Machine-learning estimates for possibly hypothetical materials (not first-principles results).

When tetragonal BaHgSnTe4 in P4/mmm is calculated with ML-HSEsol, the estimated electronic band gap is 0.7 eV.
We ran ML-HSE06 on NaMo2O4 in C2/c and found that its estimated electronic band gap is 1.2 eV.